# Learned estimates of DFT results

## Zn₂GePbF₁₂ [R3]
ML-r2SCAN+U and HSE06 results
electronic permittivity: 2.3

## MoScCa₂O₆ [P2₁/c]
ML-r2SCAN and HSE06 results
electronic permittivity: 4.8

## HfSbONS₂ [R3m]
ML-HSE06, on the structure from r2SCAN+rVV10 results
electronic permittivity in HSE06: 7.3

## ZnCa₂S₃ [P-3m1]
ML-r2SCAN results
electronic permittivity by r2SCAN: 5.4